| crystal | space group | method | hole effective mass m_p* [m_e] |
|---|---|---|---|
| orthorhombic Hf1 Pr2 S5 | Pnma, No. 62 | ML-DFT-r2SCAN | 0.69 |
| monoclinic Ba2 Cu1 H7 N1 O6 P2 | P21/c, No. 14 | ML-r2SCAN+rVV10 | 13.2 |
| tetragonal Bi1 Mg1 S4 Si1 | P4/nnc, No. 126 | ML-DFT-r2SCAN | 1.99 |
| monoclinic Cr1 S3 Y1 | P21/c, No. 14 | ML-DFT-r2SCAN | 1.25 |